RuGa4Al (space group I4/mcm) by ML-r²SCAN -> B0 106 GPa